Machine-learning estimates, not calculations

film of MoP2(010) (Cmc2_1) on TaB2(0001) (P6/mmm) by ML-estimated r2SCAN+rVV10 => W_sep 3.24 J/m2
film of Mo2GaC(10-10) (P6_3/mmc) on PtIn2(110) (Fm-3m) by ML-estimated r2SCAN+rVV10 => W_sep 1.59 J/m2
film of B13C2(01-15) (R-3m) on BaSiO3(001) (P2_12_12_1) by ML-estimated r2SCAN+rVV10 (remark: this method failed a lab check: work of separation) => W_sep 1.21 J/m2
film of WB(112) (I4_1/amd) on GeTe(100) (Fm-3m) by ML-estimated r2SCAN+rVV10 (remark: this method failed a lab check: work of separation) => W_sep 1.69 J/m2
film of PtSb(10-10) (P6_3/mmc) on SiO2(100) (P4_12_12) by ML-estimated r2SCAN+rVV10 (remark: this method failed a lab check: work of separation) => W_sep 1.48 J/m2
film of C(100) (Fd-3m) on Sr2SnS4(100) (Ama2) by ML-estimated r2SCAN+rVV10 => W_sep 0.74 J/m2
Sr(001)–MoSi2(101) interface by ML-estimated r2SCAN+rVV10 (remark: this method has passed no lab check, and failed one on pairs that react) => W_sep 2.05 J/m2
film of SrHg(111) (Pm-3m) on BaNiO3(10-10) (P6_3/mmc) by ML-estimated r2SCAN+rVV10 (remark: this method failed a lab check: work of separation) => W_sep 2.02 J/m2
film of Nb3Au(111) (Pm-3n) on MoTe2(0001) (P6_3/mmc) by ML-estimated r2SCAN+rVV10 (remark: this method failed a lab check: work of separation) => W_sep 1.41 J/m2
I41/amd TiO2(101) on Pnma GeS(100) by ML-estimated r2SCAN+rVV10 => W_sep 0.34 J/m2
R-3c Ga2O3(01-12) on P2/c YTaO4(001) by ML-estimated r2SCAN+rVV10 => W_sep 2.22 J/m2
film of PtIn2(111) (Fm-3m) on ZrRu(111) (Pm-3m) by ML-estimated r2SCAN+rVV10 => W_sep 4.15 J/m2